Approximate values from a learned model for materials that may not exist (not first-principles results).

a-Si₀.₈₂Sc₀.₁₃La₀.₀₅O₁.₉₁ was studied in ML-DFT-r2SCAN (remark: a learned potential made the glass), where its energy of formation per atom equals -3.04 eV/atom.

Within ML-r2SCAN with HSE06 band edges, the Nb₃Au/Ga₂AsSb (001) interface (remark: this method failed a lab check) is found to have an n-SBH of 0.11 eV.